Estimates, from a fitted model

For each compound: ML-estimated Debye temperature [K]; ML-estimated melting point [K]; ML-estimated formation enthalpy [eV/atom]; ML-estimated thermal conductivity κ [W/mK]; ML-estimated bulk modulus B [GPa]
Ho₃OB₇: 620 2580 -1.09 15.3 189
Na₀.₅₇K₀.₀₃ZnO₂ (sodium potassium zinc oxide): 350 1101 -1.36 2.82 68
Al₂CoGe₂ (aluminum cobalt germanide): 420 1144 -0.28 21.7 110